Surrogate-model predictions for possibly hypothetical materials (not simulated directly)

compound; symmetry; system; method; defect formation energy [eV]
Y3RuNb; Pm-3m; neutral Ru vacancy, Ru-rich; ML-r²SCAN; 1.27
Ba3InPtO3F7; Cmcm; neutral barium vacancy, Ba-rich growth conditions; ML-r²SCAN; 9.70
KH3Se2O6; Pbcn; neutral Se vacancy, Se-rich; ML-r²SCAN; 3.73
Ir7La2; R-3m; neutral lanthanum vacancy, La-rich growth conditions; ML-r²SCAN; 4.31
BiSi2Se6; P-1; neutral selenium vacancy, Se-rich growth conditions; ML-r²SCAN; 0.92
BiK3S3; P2_13; neutral sulfur vacancy, S-rich growth conditions; ML-r²SCAN; 2.42
AgMg2GaTe4; I-42m; neutral Te vacancy, Te-rich; ML-r²SCAN+rVV10; 2.90
cadmium disulfate; P2_1/c; neutral oxygen vacancy, O-rich growth conditions; ML-r²SCAN; 2.30
ZnLi3Ru4O12; Im-3; neutral Ru vacancy, Ru-rich; ML-r²SCAN; 4.36
AgTa2Hf; P4/nmm; neutral silver vacancy, Ag-rich growth conditions; ML-r²SCAN; 1.36
InCu2S; P2_1/c; neutral indium vacancy, In-rich growth conditions; ML-r²SCAN; 0.86
AgAuScInO4; R3m; neutral Ag vacancy, Ag-rich; ML-r²SCAN; 0.73
ZnV3; Pm-3n; neutral vanadium vacancy, V-rich growth conditions; ML-r²SCAN; 2.30
ZnGeF6; P-31c; neutral Zn vacancy, Zn-rich; ML-r²SCAN; 10.56
Ca2AsN3; C2/c; neutral nitrogen vacancy, N-rich growth conditions; ML-r²SCAN; 1.42
C2H2CuN3; P-1; neutral N vacancy, N-rich; ML-r²SCAN; 1.70
RuAg2F6; C2/m; neutral ruthenium vacancy, Ru-rich growth conditions; ML-r²SCAN+rVV10; 5.30
PdMoP; P-62m; neutral phosphorus vacancy, P-rich growth conditions; ML-r²SCAN; 2.26
chromium(II,III) oxide; P6_3/m; neutral chromium vacancy, Cr-rich growth conditions; ML-r²SCAN; 1.91
diiron carbide; P-3m1; neutral carbon vacancy, C-rich growth conditions; ML-r²SCAN; -0.15
orthorhombic dicalcium germanide; -; neutral calcium vacancy, Ca-rich growth conditions; ML-r²SCAN; 2.28
MnY2Si2; C2/m; neutral yttrium vacancy, Y-rich growth conditions; ML-r²SCAN; 3.64
CoTc6Mo; P-6m2; neutral molybdenum vacancy, Mo-rich growth conditions; ML-r²SCAN; 3.01
Pt6Ni2Co; P-1; neutral platinum vacancy, Pt-rich growth conditions; ML-r²SCAN; 1.20